# Approximate values from a learned model (not simulated directly)

| crystal | functional | remark | low-frequency dielectric constant |
|---|---|---|---|
| amorphous In76Si16Y8 oxide | ML-r2SCAN | a learned potential made the glass | 15 |